Estimated by a model fitted to DFT

α-quartz SiO2, Fe on the Si sublattice immediately neighbouring P on the O sublattice / estimated HSE06 / neutral-state association energy 3.15 eV
monoclinic HfO2, nearest-neighbor pair of interstitial Mn and substitutional W on the Hf sublattice / estimated HSE06 / charge-conserving binding energy for W_Hf(-1) + Mn_i(-2) → W_Hf–Mn_i(-3) 0.9 eV
diamond cubic Si (Fd-3m), palladium on the silicon site next to a Li_i interstitial / ML-HSE06 / binding energy of the complex formed via Pd_Si(-1) + Li_i(+1) + e⁻ → Pd_Si–Li_i(-1) 0.9 eV
α-Al2O3, K substituting for Al immediately neighbouring the W-on-Al substitution / ML-predicted HSE06 / Fermi-level-dependent binding energy at the valence band's top -0.63 eV
rutile GeO2 (P42/mnm), H interstitial paired with a single Ta atom replacing Ge at nearest-neighbour distance / estimated HSE06 / binding energy, neutral complex from neutral partners 0.06 eV
bulk 2H-MoS2, complex of hafnium replacing a molybdenum atom and selenium replacing a sulfur atom / ML-estimated HSE06 / stabilization energy of the pair in Hf_Mo(-2) + Se_S(0) → Hf_Mo–Se_S(-2) -0.01 eV
C (Fd-3m), Si_C-F_i complex / ML-HSE06 / binding energy, neutral complex from neutral partners 0.55 eV
bixbyite In2O3, Ge on the In site paired with S replacing an O atom / ML-estimated HSE06 / charge-neutral pair binding energy 0.36 eV
cuprite Cu2O, P_Cu substitution next to a N interstitial / ML-predicted HSE06 / Fermi-level-dependent binding energy at mid-gap 2.01 eV
4H-SiC (P63mc), nearest-neighbor pair of a W_Si substitution and F replacing a C atom / surrogate HSE06 / pair binding energy at total charge 0 2.18 eV
wurtzite GaN, complex of a single Cd atom replacing Ga and one Ta atom in place of a host Ga atom at nearest-neighbour separation / ML-HSE06 / equilibrium binding energy at the valence band's top 0.62 eV
B4 ZnO, Ca replacing a Zn atom next to substitutional Sb on the Zn sublattice / ML-HSE06 / fixed-charge binding energy for Ca_Zn(0) + Sb_Zn(+2) → Ca_Zn–Sb_Zn(+2) 0.09 eV